A fitted model's guesses for materials that may not exist (not first-principles results).

compound; space group; system; method; result
Au3Zr; #221; gold interstitial migration, path: the easiest; ML-r2SCAN on a learned potential's paths; Em 0.1 eV
Pd4Pt26Ta5; #128; -; ML-DFT-r2SCAN; bulk modulus 259 GPa
YbMg2Bi2; P-3m1; -; ML-r2SCAN+rVV10; G 27 GPa
Ge2Rh3Zr; #26; (001) surface plane; ML-RPBE; RPBE ΔE_ads(*S) -1.8 eV